Predictions of a model fitted to DFT for known or invented materials (not simulated directly).

## orthorhombic H4N2SO2 [#43], C replacing N (C_N)
ML-r²SCAN+rVV10 with HSE06 band edges results
remark: further charges may be stable
transition level above valence band (0/-1): 3.1 eV

## Mg4InGa7Te16 [P-1], neutral Mg vacancy, Mg-rich
ML-r²SCAN+rVV10 results
formation energy: 3.0 eV

## monoclinic Y6SiAs2Te3 [#12]
ML-HSE results
estimated band gap: 0.0 eV

## orthorhombic KScF4 [#63]
ML-r²SCAN results
bulk modulus: 38 GPa

## triclinic Fr2CrPdBr2F4 [#2]
ML-r²SCAN+U+rVV10 and HSE06 results
static dielectric constant: 6.3

## orthorhombic Tl3US4 [#65]
ML-r²SCAN+rVV10 results
hole mass: 0.7 m_e

## tetragonal Ag2InAlSe4 [#82], Mg replacing Al (Mg_Al), in the growth that favours it most
ML-r²SCAN+rVV10 with HSE06 band edges results
remark: further charges may be stable
formation energy with Fermi level in mid gap: 0.4 eV

## Mg6V2Cu2MoO13 [P1]
ML-r²SCAN+U results
remark: without LO-TO splitting
highest zone-center phonon frequency: 684 cm⁻¹